Learned estimates of DFT results for materials that may not exist (not simulated directly).

## Sb3Zn2Al in P4/mmm
ML-DFT-r2SCAN results
compression modulus: 57 GPa

## SrLa5CrIn4Pd5 in R-3
ML-r²SCAN+rVV10 results
compression modulus: 66 GPa

## interface of β-BiInO3 with β-Al1.5In0.5O3 (substrate: β-Ga2O3(−201))
an ML model of a dielectric-dependent hybrid+SOC results
remark: this method failed a lab check
valence band step from β-Al1.5In0.5O3 to β-BiInO3: 1.2 eV

## Sc3InSe6 in P2221, neutral Sc vacancy, Sc-rich
ML-r²SCAN+rVV10 results
ΔE_f: 6.7 eV

## MgAs2 in I4122, Sb atom occupying an As lattice site (Sb_As)
ML-DD-RSH-CAM results
remark: further charges may be stable
transition level ε(+/0) measured from the VBM: 0.2 eV

## amorphous Si0.53Al0.33La0.14O1.77
ML-DFT-r2SCAN results
remark: a learned potential made the glass
predicted bandgap with tail states: 4.3 eV

## MgU2 in P6/mmm, (0001) face
ML-DFT-r2SCAN results
E_vac − E_F: 3.5 eV

## Ag (001)/C49-structured ZrSi2 (111) stack
ML-r²SCAN+rVV10 results
remark: this method failed a lab check
work of separation: 1.9 J/m²